tetragonal BeZnSi$_2$As$_4$ (I-4, No. 82) by ML-r²SCAN => E$_b$ (hole polaron) 5.2 meV
monoclinic rubidium sodium gallium telluride RbNa$_2$Ga$_3$Te$_6$ (P2$_1$, No. 4) by ML-r2SCAN+rVV10 and r2SCAN => E$_b$ (hole polaron) 27.5 meV
orthorhombic Cd$_2$As$_2$O$_7$ (Aea2, No. 41) by ML-r²SCAN => E$_b$ (hole polaron) 259 meV
monoclinic sodium thallium protactinium sulfide NaTl$_2$PaS$_4$ (P2/m, No. 10) by ML-r2SCAN+rVV10 and r2SCAN => E$_b$ (hole polaron) 49 meV
triclinic Ag$_3$Pd$_3$P$_2$S$_8$ (P1, No. 1) by ML-r²SCAN => E$_b$ (hole polaron) 15.5 meV
tetragonal magnesium mercury beryllium selenide Mg$_2$HgBeSe$_4$ (I-42m, No. 121) by ML-r2SCAN+rVV10 and r2SCAN => E$_b$ (hole polaron) 44 meV
orthorhombic bismuth gallium telluride Bi$_3$GaTe$_6$ (Cmc2$_1$, No. 36) by ML-r2SCAN+rVV10 and r2SCAN => E$_b$ (hole polaron) 6.9 meV
orthorhombic Sn$_2$IF$_3$ (C222$_1$, No. 20) by ML-r²SCAN => E$_b$ (hole polaron) 112 meV
monoclinic SrP$_2$O$_4$ (C2, No. 5) by ML-r2SCAN+rVV10 and r2SCAN => E$_b$ (hole polaron) 297 meV
orthorhombic copper magnesium tantalum oxide CuMgTaO$_4$ (Cmcm, No. 63) by ML-r²SCAN => E$_b$ (hole polaron) 271 meV
tetragonal Zn$_2$SeTe (P-4m2, No. 115) by ML-r²SCAN => E$_b$ (hole polaron) 17.5 meV
trigonal Hf$_2$N$_2$O (P-3m1, No. 164) by ML-r²SCAN => E$_b$ (hole polaron) 95 meV